Surrogate-model predictions

## Ni(001) on top of CaCO3(10−14) (calcite type)
ML-estimated r2SCAN+rVV10 results
remark: this method failed a lab check: a work of adhesion's change between two substrates
work of separation: 0.93 J/m²

## TiAl(101) on W-ended W2B(001) (CuAl2 structure)
ML-estimated r2SCAN+rVV10 results
remark: this method has passed no lab check, and failed one on pairs that react
work of separation: 5.01 J/m²

## Hf3Al3C5(0001) covered by CuAu3(111)
ML-estimated r2SCAN+rVV10 results
work of separation: 3.18 J/m²

## ZnF2(100) covered by LaSb(100)
ML-estimated r2SCAN+rVV10 results
remark: this method failed a lab check: work of separation
work of separation: 1.16 J/m²